Machine-learning estimates, not calculations

HfO2 in Pca21, nearest-neighbor pair of a K_Hf substitution and an As atom occupying a Hf site | ML-predicted HSE06 | binding energy when E_F lies at the conduction band's bottom -0.75 eV